Estimated by a model fitted to DFT

{"formula": "P63/mmc Tc(0001) on P4/nmm BaHI(001)", "xc": "ML-r²SCAN+rVV10", "remark": "this method failed a lab check: work of separation", "interfacial work of separation [J/m2]": 0.78}
{"formula": "P-3m1 Ta2C(01-11) on Fm-3m LiBr(100)", "xc": "ML-r²SCAN+rVV10", "remark": "this method failed a lab check: work of separation", "interfacial work of separation [J/m2]": 0.55}
{"formula": "NiSb(10-10)/Gd2BiO2(001)", "xc": "ML-r²SCAN+rVV10", "interfacial work of separation [J/m2]": 2.19}
{"formula": "Pm-3m BaSnO3(100) on P63/mmc YCuO2(11-20)", "xc": "ML-r²SCAN+rVV10", "interfacial work of separation [J/m2]": 1.75}